Surrogate-model predictions for materials that may not exist (not simulated directly)

Task: estimate the ML-r2SCAN+rVV10 result for Fm-3m PbS(111) on P21/m Ta2Se3(10-1) (remark: this method failed a lab check).
Answer: ideal work of separation (W_sep) 0.33 J m-2